ML estimates (not first-principles results)

[ML-r2SCAN+rVV10] Ir(001) coating on Si-terminated Mo3Si(110) (remark: this method failed a lab check): interfacial work of separation = 5.17 J/m2
[ML-r2SCAN] ErSeF (space group Pnma): formation enthalpy = -3.22 eV/atom